{"compound": "Si3As2Se3", "space_group": "P-1", "method": "ML-r²SCAN+rVV10", "transverse sound speed [km/s]": 1.9}
{"compound": "Dy₆PTe₂", "space_group": "P6̄2m, #189", "method": "ML-r²SCAN+rVV10", "transverse sound speed [km/s]": 2.1}